Predictions of a model fitted to DFT for possibly hypothetical materials (not calculations).

- LiZn7CuN2 in Immm, No. 71: ML-r2SCAN predicted bandgap energy 0.00 eV
- VPdPt in I4mm: ML-r2SCAN predicted bandgap energy 0.00 eV
- Ag2YbInSe4 in Pccm, No. 49: ML-r²SCAN+rVV10 predicted bandgap energy 0.00 eV
- AgV3O8 in C2/m, No. 12: ML-r2SCAN predicted bandgap energy 0.60 eV
- Y8VSb3S4 in R-3m, No. 166: ML-r2SCAN predicted bandgap energy 0.00 eV
- Ba2AgSi6Ga in R-3m, No. 166: ML-r2SCAN predicted bandgap energy 0.00 eV
- La2RhIrB2N2 in P-4m2, No. 115: ML-r2SCAN predicted bandgap energy 0.00 eV
- ordered Co3Te5.25Se0.75Pd in P422, No. 89: ML-r2SCAN predicted bandgap energy 0.00 eV